1. glassy Si$_{29}$Ti$_{10}$Se$_{25}$Nb$_{36}$: ML-r2SCAN+rVV10 (remark: a learned potential made the glass) Young's modulus of elasticity 115 GPa
2. triclinic Li$_{7}$Y$_{2}$Hf$_{2}$Sc$_{2}$P$_{3}$N$_{6}$ (No. 2), (101) slab: ML-DFT (r2SCAN) surface energy γ 1.00 J/m²
3. WNiRh2 (Pmmn): ML-DFT (r2SCAN) estimated energy gap 0.00 eV
4. monoclinic GaAsSe (No. 12), neutral vacancy on the Se sublattice, Se-rich limit: ML-r2SCAN+rVV10 defect formation energy 2.32 eV